Estimates for ideal, clean interfaces

estimated r²SCAN+rVV10 run on Ru(0001) on NiGe(111) (MnP structure) (remark: this method has passed no lab check, and failed one on pairs that react) finished: ideal work of separation (W_sep) = 3.9 J/m^2
estimated r²SCAN+rVV10 run on HfRu (100)/TiW (100) [bcc (100)] junction finished: separation work = 7 J/m^2
estimated r²SCAN+rVV10 run on CaS (100)/La₂O₂S (011̄1) junction finished: separation work = 1 J/m^2
estimated r²SCAN+rVV10 run on Al (001) on a Bi₂O₃ (010) substrate (remark: this method failed a lab check: a work of adhesion's change between two substrates) finished: ideal work of separation (W_sep) = 1.1 J/m^2
estimated r²SCAN+rVV10 run on Nb₃Te₄ (101̄0)/CuGaS₂ (110) junction (remark: this method failed a lab check: work of separation) finished: separation work = 1.2 J/m^2
estimated r²SCAN+rVV10 run on Pmn21 Ag3AsS4(010) on Fm-3m RaF2(111) finished: separation work = 1.2 J/m^2
estimated r²SCAN+rVV10 run on ErAuSn (110)/BaMgF₄ (010) junction finished: separation work = 0.8 J/m^2
estimated r²SCAN+rVV10 run on Ca (111) on a ZrSiO₄ (100) substrate (remark: this method failed a lab check: a work of adhesion's change between two substrates) finished: ideal work of separation (W_sep) = 1.5 J/m^2
estimated r²SCAN+rVV10 run on Rh (111)/CuAl₂ (110) junction finished: separation work = 4.8 J/m^2
estimated r²SCAN+rVV10 run on BaZrO₃ (110)/Ba₃W₂O₉ (011̄2) junction finished: separation work = 1.3 J/m^2
estimated r²SCAN+rVV10 run on P6/mmm FeSn(20-21) on Fm-3m Xe(110) (remark: this method failed a lab check: work of separation) finished: separation work = 0.2 J/m^2
estimated r²SCAN+rVV10 run on CuBSe₂ (101)/Sr₃Ti₂O₇ (001) junction finished: separation work = 0.7 J/m^2
estimated r²SCAN+rVV10 run on Ta₂Si (101)/LaOF (001) junction (remark: this method failed a lab check: work of separation) finished: separation work = 1.5 J/m^2
estimated r²SCAN+rVV10 run on Li₃P (101̄0)/MgI₂ (0001) junction finished: separation work = 0.2 J/m^2
estimated r²SCAN+rVV10 run on SrY₂O₄ (001)/ZnSe (110) junction finished: separation work = 0.7 J/m^2
estimated r²SCAN+rVV10 run on LiBr (100)/FeP₂ (101) junction finished: separation work = 0.4 J/m^2
estimated r²SCAN+rVV10 run on TiSe₂ (0001)/WC (101̄0) junction finished: separation work = 0.4 J/m^2
estimated r²SCAN+rVV10 run on Y (0001) on a NiSi (011) substrate (remark: this method has passed no lab check, and failed one on pairs that react) finished: ideal work of separation (W_sep) = 3.5 J/m^2
estimated r²SCAN+rVV10 run on NbAs (103)/LaRh (010) junction finished: separation work = 1.8 J/m^2
estimated r²SCAN+rVV10 run on Cs (100)/MoP₂ (010) junction finished: separation work = 1.3 J/m^2
estimated r²SCAN+rVV10 run on Cu (100)/CuInTe₂ (001) junction (remark: this method failed a lab check: work of separation) finished: separation work = 1.7 J/m^2
estimated r²SCAN+rVV10 run on WSi₂ (101)/Ba₂PbO₄ (001) junction (remark: this method failed a lab check: work of separation) finished: separation work = 2.7 J/m^2
estimated r²SCAN+rVV10 run on Zr₅Te₄ (110)/Co₂MnSi (110) junction finished: separation work = 1.9 J/m^2
estimated r²SCAN+rVV10 run on TiIr₃ (100)/PtAs₂ (100) junction (remark: this method failed a lab check: work of separation) finished: separation work = 3.5 J/m^2
estimated r²SCAN+rVV10 run on Fm-3m KBr(100) on Pnma Cd2GeAs4(001) finished: separation work = 0.2 J/m^2
estimated r²SCAN+rVV10 run on YCu₅ (0001)/SrAu₂O₄ (110) junction (remark: this method failed a lab check: work of separation) finished: separation work = 4.3 J/m^2
estimated r²SCAN+rVV10 run on Os (0001) on a BaO (110) substrate (remark: this method failed a lab check: a work of adhesion's change between two substrates) finished: ideal work of separation (W_sep) = 1.2 J/m^2
estimated r²SCAN+rVV10 run on P63/mmc Ti3AlC2(0001) on F-43m AlP(111)A (remark: this method failed a lab check: work of separation) finished: separation work = 3.1 J/m^2
estimated r²SCAN+rVV10 run on P42/mmc PtS(112) on Cmc21 Zn2PN3(100) finished: separation work = 1 J/m^2
estimated r²SCAN+rVV10 run on Ga (100)/GeSe (100) junction (remark: this method failed a lab check: work of separation) finished: separation work = 0.6 J/m^2
estimated r²SCAN+rVV10 run on ferroelectric orthorhombic HfO₂ (100)/BiGaO₃ (100) junction finished: separation work = 2.1 J/m^2
estimated r²SCAN+rVV10 run on WB (001)/TiGe₂ (111) junction finished: separation work = 2.5 J/m^2